According to ML-r2SCAN, Rb3Nb3O6(BO3)2 (P31m) has a maximum e_31,f of a clamped film of 1.9 C/m2.
At the ML-r2SCAN level, ScYN3 (P1) shows a v_t of 4.0 km/s.
At the ML-r2SCAN level, triclinic LaDyMn₁₂In₄P₂ (P1) shows a Pugh's ratio B/G of 1.5.
According to ML-r2SCAN+rVV10, a film of P4₂/nmc ZrO₂(100) on Pna2₁ MgSiN₂(010) has an interface dipole potential of -1.3 eV.
According to ML-r2SCAN+U, monoclinic Ca₂NiPtO₆ (C2/m) has a 33 component of the elastic stiffness tensor in Voigt notation of 245 GPa.
According to ML-r2SCAN, tetragonal CaLiGaF₆ (P4₂nm) has a Debye velocity of 3.3 km/s.
At the ML-r2SCAN with HSE06 band edges level, ScRh3 on Si(001) (remark: this method failed a lab check) shows a p-type barrier height of 0.6 eV.
At the ML-r2SCAN shifted to the HSE06 gap level, Ba2ZrH8 (Pnma) shows a Δn at 589 nm of 0.07.
According to ML-r2SCAN, Rb3F2Cl (P4/mmm) has a mean atomic volume of 27 Å³ per atom.
According to ML-r2SCAN, monoclinic HfTh₉Pa₃Pd₃O₂₄ (C2) has a mean atomic volume of 15 Å³ per atom.
According to ML-r2SCAN+rVV10, tetragonal HfBrF (P4/nmm) has a predicted E_gap with SO coupling of 0.6 eV.
According to ML-r2SCAN, a neutral Al vacancy in Zr14Al7FePt10 (Fm-3m) (Al-rich) has an unrelaxed formation energy E_f of 3.4 eV.